indium in silver at 500 K | ML-r2SCAN meta-GGA | free energy of segregation to grain boundaries: -0.13 eV
Mg in Mo at 600 K | ML-r2SCAN meta-GGA | free energy of segregation to grain boundaries: -0.52 eV
iron in copper at 600 K | ML-r2SCAN meta-GGA | free energy of segregation to grain boundaries: -0.15 eV
germanium in nickel at 400 K | ML-r2SCAN meta-GGA | free energy of segregation to grain boundaries: -0.39 eV